Machine-learning estimates, not calculations

monoclinic HfO2 (P21/c), Se_O-Ta_Hf pair; ML-estimated HSE06 (remark: shallow levels aren't counted); transition level for +5/+3 relative to the VBM 0.94 eV